Estimates only: a machine-learned model predicted what each named method would give, and no value below is a calculation or measurement. Some random noise has been added.

Checked the surrogate HSE06 neutral-state binding energy for a pair of adjacent defects in Ge comprising an interstitial Nb atom and a single Na atom replacing Ge and got 2.65 eV.
Modelling the centre in Ge (Fd-3m) resulting from the capture of Cl at an interstitial site by a single vacancy (remark: all defects neutral) with surrogate HSE06, one finds that the binding energy is about 2.43 eV.
Based on surrogate HSE06, the neutral-interstitial binding energy for a dopant-vacancy complex of composition SeV in Si (Fd-3m) with an interstitial Ni atom attached is estimated at 3.4 eV.
Method: surrogate HSE06; property: neutral-state binding energy; structure: Zn at an interstitial site and Cl at a site normally held by Ge on neighbouring sites in germanium; value: 2.77 eV.
The interstitial-to-cluster binding energy that surrogate HSE06 assigns to the Mo interstitial trapped by a single Te3V defect in Ge (Fd-3m) (remark: all defects neutral) is 1.8 eV.
Surrogate HSE06 | a complex of one vacancy and four Mg on adjoining lattice sites in germanium with Mo at an interstitial site attached | interstitial detachment energy (cost of moving the added interstitial far from the cluster, all species neutral) | 2.3 eV
With surrogate HSE06, the interstitial trapping energy (energy before capture minus energy after, neutral charge states throughout) for the complex formed when vanadium at an interstitial site joins a vacancy with four P on neighbouring lattice sites in Si is about 2.20 eV.
